To the reader: each result here is what a machine-learned model estimates the named functional would give, not a calculation or measurement. Some random noise has been added.

The dopant segregation energy (positive if the dopant prefers the semiconductor interior to every interface site) that ML-predicted r2SCAN assigns to an extra Ti atom between lattice sites at the boundary between Ge(100) and a film of Au (fcc) (remark: an idealized interface) is about -3.2 eV.
Going by ML-predicted HSE06, the E_bind (> 0 is attractive) for neutral defects for Zn_In-Ba_In in ZB InP should be 0.6 eV.
ML-predicted HSE06 binding energy (positive if they attract) (between neutral defects) for W_i–Hf_i in diamond-cubic germanium (Fd-3m, no. 227): about 1.63 eV.
For the relaxed interfacial work of separation of Nb(110)/Ta2C(0001) (anti-CdI2 structure) with O at an areal density of 10.8 nm^-2 between film and substrate (remark: this method has passed no lab check, and failed one on pairs that react), ML-predicted r2SCAN+rVV10 yields 2.8 J m-2.
Turning to the Ir(001)/TiO2(100) (rutile structure) interface with Cl impurities at 9.9e14 cm⁻² (remark: this method failed a lab check: a work of adhesion's change between two substrates), the ML-predicted r2SCAN+rVV10 interfacial work of separation (both surfaces relaxed, impurity retained by the one that binds it more strongly) amounts to 0.41 J m-2.
In this work, the association energy (> 0 is attractive) for neutral defects for the Cl–Si complex (Cl_{N}–Si_{N}) in c-BN at the ML-predicted HSE06 level is 3.5 eV.
According to ML-predicted r2SCAN, the relaxed separation work for NiAl(110)/Ni2B(112) (CuAl2 structure) with a sheet density of 1.1e15 B atoms per cm² between film and substrate (remark: not checked against measurements) equals about 2.54 J m-2.
